Surrogate-model predictions

[ML-predicted HSE06] monoclinic HfO2, Lu on Hf's site next to interstitial Hf: complex binding energy for total charge +3 = 1.37 eV
[ML-estimated HSE06] wurtzite GaN, Mn_Ga substitution paired with Mn replacing a Ga atom: energy released by the reaction Mn_Ga(0) + Mn_Ga(+1) → Mn_Ga–Mn_Ga(+1) = 0.55 eV
[surrogate HSE06] 4H-SiC, +2 state of vacancy-mediated Mo_C (V_C partner): migration barrier = 5.32 eV
[ML-HSE06] ZrO2 (P42/nmc), Ga_int with charge +3, tetragonal: migration barrier = 1.98 eV
[ML-estimated HSE06] Ge-I, Sn_Ge-Zn_Ge complex (remark: shallow levels aren't counted): distance of the -1/-2 level below the conduction band = 0.57 eV
[surrogate HSE06] BN (F-43m), Nb on B's site next to Ta on B's site: binding energy of the complex formed via Nb_B(+1) + Ta_B(+1) → Nb_B–Ta_B(+2) = 0.9 eV
[ML-HSE06] α-quartz SiO2, 1NN complex of an interstitial Cr atom with the O_i defect: binding energy associated with Cr_i(0) + O_i(-2) → Cr_i–O_i(-2) = 0.81 eV
[estimated HSE06] diamond cubic Si (Fd-3m), P substituting for Si as a nearest neighbour of a single Na interstitial (remark: shallow levels aren't counted): ε(+2/0) referenced to the valence band edge = 0.84 eV